Estimates, from a fitted model

# ML-estimated high-frequency dielectric constant; ML-estimated modulus of compression [GPa]; ML-estimated highest phonon frequency ω_max [cm-1]
VNaSe₄ 7.2 20.7 360
AgAl₀.₀₄Ga₀.₉₆S₂ 5.7 66 394
Al₁₂Mg₂Ba₂O₂₂ 2.69 115 961
Ca9Cd3Ga3As11 10.3 52 260
orthorhombic MgLaO₃ (Pnma) 4.15 140 663
Sn₂Pb₃Nb₂MgSe₁₃ 10.8 34.9 299
Y(BO2)3 3.09 155 1390
trigonal RbAlMo₂O₈ (P-3m1) 3.12 30.6 1003
Bi₄Rb₉Br₂₁ 3.66 11.7 169
BaGaO₄Tb 3.75 115 716
LiNbTiO5 4.62 111 899
Al₀.₉In₀.₁N 4.34 193 795
silver trifluoride (AgF₃) 4.34 21.4 561
cubic ScCrNiO₄ (Fd-3m) 4.42 192 697
CoCs₃F₅ 2.17 25.8 413
tetragonal selenium disulfide (SeS₂) (I4₁/amd) 5.8 11.5 439
orthorhombic EuY₂O₄ (Pnma) 4.07 126 566
Cr₂H₆C₉N₁₂ 2.92 18.4 3361
Mn₀.₆Ni₀.₄F₂ 2.21 97 507
CdAl2Cr2O7 3.95 202 781